Surrogate-model predictions for known or invented materials (not calculations).

According to ML-r²SCAN+rVV10, monoclinic Ta2Cu8SiTe8S3 [P21] has a vibrational free energy (1000 K) of -434 meV/atom.
At the ML-DFT-r2SCAN level, monoclinic Rb2CeO3 [C2/m] shows a vibrational free energy (1000 K) of -361 meV/atom.
At the ML-r²SCAN+rVV10 level, tetragonal AgCuGa2Se4 [I-42m] shows a vibrational free energy (1000 K) of -447 meV/atom.
According to ML-r²SCAN+U, AgSrYF6 [P212121] has a vibrational free energy (1000 K) of -351 meV/atom.
At the ML-r²SCAN+U level, rhombohedral BaCo(SeO4)2 [R-3] shows a vibrational free energy (1000 K) of -236 meV/atom.
According to ML-DFT-r2SCAN, tetragonal dinickel silicide [I4/mcm] has a vibrational free energy (1000 K) of -297 meV/atom.
At the ML-r²SCAN+rVV10 level, hexagonal potassium magnesium chloride [P63/mmc] shows a vibrational free energy (1000 K) of -429 meV/atom.
According to ML-DFT-r2SCAN, cubic Sc3SbC [Pm-3m] has a vibrational free energy (1000 K) of -313 meV/atom.
According to ML-DFT-r2SCAN, RhTaO4 [I41md] has a vibrational free energy (1000 K) of -189 meV/atom.
At the ML-DFT-r2SCAN level, tetragonal BaY2CoBiS7 [I4/mcm] shows a vibrational free energy (1000 K) of -394 meV/atom.
At the ML-r²SCAN+rVV10 level, triclinic Rb2AgAsS4 [P-1] shows a vibrational free energy (1000 K) of -453 meV/atom.
At the ML-r²SCAN+U level, tetragonal Ni2VGeO5 [P4/nmm] shows a vibrational free energy (1000 K) of -201 meV/atom.
According to ML-DFT-r2SCAN, monoclinic Ca4LaGdTaNbO12 [Pm] has a vibrational free energy (1000 K) of -249 meV/atom.
According to ML-DFT-r2SCAN, TlLaW2O8 [C2/m] has a vibrational free energy (1000 K) of -266 meV/atom.
At the ML-DFT-r2SCAN level, cubic ErNiSb [F-43m] shows a vibrational free energy (1000 K) of -425 meV/atom.
According to ML-DFT-r2SCAN, K3Ir2H9 [P63/mmc] has a vibrational free energy (1000 K) of -106 meV/atom.
According to ML-DFT-r2SCAN, BeZn2Cu6O12 [P2/m] has a vibrational free energy (1000 K) of -195 meV/atom.
At the ML-r²SCAN+rVV10 level, orthorhombic BaAu2VSe4 [I222] shows a vibrational free energy (1000 K) of -521 meV/atom.
According to ML-DFT-r2SCAN, orthorhombic Sr2Ca3MgScInS9 [Cmc21] has a vibrational free energy (1000 K) of -361 meV/atom.
At the ML-DFT-r2SCAN level, hexagonal HfIr3B4 [P63/m] shows a vibrational free energy (1000 K) of -258 meV/atom.
At the ML-r²SCAN+U level, ZrAgO4 [I-4] shows a vibrational free energy (1000 K) of -242 meV/atom.
According to ML-DFT-r2SCAN, cubic cesium dodecahydro-closo-dodecaborate [Fm-3] has a vibrational free energy (1000 K) of 7 meV/atom.
At the ML-DFT-r2SCAN level, trigonal Mg6Ir2O9 [P-31m] shows a vibrational free energy (1000 K) of -176 meV/atom.
According to ML-r²SCAN+U, orthorhombic CoTaO4 [Imma] has a vibrational free energy (1000 K) of -171 meV/atom.
According to ML-r²SCAN+rVV10, cubic K8SiSb4 [Fd-3m] has a vibrational free energy (1000 K) of -510 meV/atom.
According to ML-DFT-r2SCAN, monoclinic Mo2WO9 [P2] has a vibrational free energy (1000 K) of -201 meV/atom.
At the ML-DFT-r2SCAN level, orthorhombic LaAuHfS4 [Imma] shows a vibrational free energy (1000 K) of -416 meV/atom.
At the ML-DFT-r2SCAN level, trigonal silver hexafluorotantalate [P-31c] shows a vibrational free energy (1000 K) of -375 meV/atom.
At the ML-r²SCAN+rVV10 level, triclinic PbMg8Cd3S12 [P1] shows a vibrational free energy (1000 K) of -350 meV/atom.
According to ML-DFT-r2SCAN, rhombohedral Sb3Se8 [R-3] has a vibrational free energy (1000 K) of -496 meV/atom.
According to ML-r²SCAN+rVV10, monoclinic Sc(HPoO3)(PoO3) [Cc] has a vibrational free energy (1000 K) of -213 meV/atom.
According to ML-DFT-r2SCAN, tetragonal BaNiSn3 [I4mm] has a vibrational free energy (1000 K) of -489 meV/atom.